Surrogate-model predictions

Task: estimate the ML-hybrid DFT (HSE06) result for a defect pair of vanadium in an interstitial position and hafnium on the aluminum site in AlN (remark: shallow levels aren't counted).
Answer: (+4/+3) level relative to the valence band maximum 0.96 eV

Q: What does estimated HSE06 give for Si on C's site next to Zn on C's site in 4H-SiC (remark: shallow levels aren't counted)?
A: The thermodynamic +2/+1 level above the valence band is 0.57 eV.

Q: What does ML-predicted HSE06 give for the 1NN complex of Be occupying one Ga site with N at an interstitial site in wurtzite GaN (remark: shallow levels aren't counted)?
A: The +1/0 level, VBM-referenced is 1.03 eV.

Q: What does estimated HSE06 give for Te on the O sublattice adjacent to the La-on-Hf substitution in polar orthorhombic HfO2 (remark: shallow levels aren't counted)?
A: The ε(+1/-1) above the valence band maximum is 2.2 eV.

Q: What does ML-predicted HSE06 give for P on the B sublattice in the first coordination shell of substitutional P on the B site in h-BN (remark: shallow levels aren't counted)?
A: The energy of the +2/+1 transition above the valence band top is 2.96 eV.

Task: estimate the ML-HSE06 result for a complex of Mg at a Ce site and Zr replacing a Ce atom in ceria (CeO2) in Fm-3m (remark: shallow levels aren't counted).
Answer: ε(0/-2) − E_V 1.19 eV

Q: What does ML-estimated HSE06 give for the 1NN complex of one C atom in an interstitial position with one C atom in place of a host Al atom in alpha-Al2O3 (remark: shallow levels aren't counted)?
A: The +5/+3 ionization level above the VBM is 1.1 eV.

Task: estimate the ML-estimated HSE06 result for a complex of a chlorine atom occupying a silicon site and a tin atom occupying a silicon site in silicon (remark: shallow levels aren't counted).
Answer: thermodynamic charge transition level (+1/0) from the valence band 0.98 eV

Q: What does ML-HSE06 give for the first-neighbour pair formed by Mg at a site normally held by Zr and the In_Zr substitutional defect in monoclinic ZrO2 in P21/c (remark: shallow levels aren't counted)?
A: The 0/-1 charge-state transition energy above the VBM is 1.01 eV.

Task: estimate the ML-estimated HSE06 result for C on As's site next to Ca on B's site in cubic BAs in F-43m (remark: shallow levels aren't counted).
Answer: transition level above valence band (0/-1) 0.68 eV

Task: estimate the ML-HSE06 result for the N_O-W_Al complex in rhombohedral LaAlO3 (remark: shallow levels aren't counted).
Answer: transition level for +6/+4 relative to the VBM 0.74 eV

Task: estimate the ML-HSE06 result for B on Si's site next to Y on Zr's site in zircon, ZrSiO4 (remark: shallow levels aren't counted).
Answer: ε(-1/-2) − E_V 1.64 eV

Q: What does ML-predicted HSE06 give for hafnium in place of one aluminum atom paired with a sodium atom at an interstitial site in zinc-blende AlAs in F-43m (remark: shallow levels aren't counted)?
A: The +2/+1 level, VBM-referenced is 1.56 eV.

Q: What does surrogate HSE06 give for a complex of the F vacancy and an extra, interstitial Li atom in fluorite CaF2 (remark: shallow levels aren't counted)?
A: The position of the +2/+1 level above the VBM is 6.6 eV.

Q: What does ML-HSE06 give for fluorine substituting for oxygen paired with an extra, interstitial copper atom in α-BeO (remark: shallow levels aren't counted)?
A: The (0/-2) level measured from the valence band maximum is 8 eV.

Q: What does ML-HSE06 give for Mg at a site normally held by Ga and an extra F atom between lattice sites side by side in zinc-blende GaAs (remark: shallow levels aren't counted)?
A: The thermodynamic 0/-2 level above the valence band is 0.57 eV.

Task: estimate the ML-estimated HSE06 result for a single Hf atom replacing In adjacent to K occupying one In site in bixbyite In2O3 (remark: shallow levels aren't counted).
Answer: ε(0/-1) above the valence band maximum 0.74 eV

Task: estimate the ML-HSE06 result for F substituting for O paired with W replacing a Ti atom in tetragonal SrTiO3 (remark: shallow levels aren't counted).
Answer: ε(+3/+2) − E_V 2.94 eV

Q: What does ML-estimated HSE06 give for Mn on Sn's site next to a vacancy of Sn in rutile SnO2 (remark: shallow levels aren't counted)?
A: The location of ε(-1/-3) above the valence band edge is 2.25 eV.

Q: What does estimated HSE06 give for Re on Si's site next to interstitial K in α-quartz SiO2 (remark: shallow levels aren't counted)?
A: The thermodynamic -1/-2 level above the valence band is 7.42 eV.

Task: estimate the estimated HSE06 result for substitutional In on the Zn site paired with the O_Zn substitutional defect at nearest-neighbour distance in wurtzite ZnO (remark: shallow levels aren't counted).
Answer: transition level above valence band (+1/0) 1.73 eV

Q: What does ML-predicted HSE06 give for a complex of the Cd monovacancy and Al at a site normally held by Cd at nearest-neighbour separation in zinc-blende CdTe (remark: shallow levels aren't counted)?
A: The +1/-1 level relative to the VBM is 0.33 eV.

Q: What does estimated HSE06 give for a complex of Sn at a site normally held by C and the Cl-on-C substitution at nearest-neighbour separation in C in Fd-3m (remark: shallow levels aren't counted)?
A: The +1/0 thermodynamic level (from VBM) is 2.98 eV.

Task: estimate the ML-estimated HSE06 result for the nearest-neighbour pair of one Cl atom in place of a host S atom and the Al_Mo substitutional defect in 2H-MoS2 in P63/mmc (remark: shallow levels aren't counted).
Answer: location of ε(0/-1) above the valence band edge 0.03 eV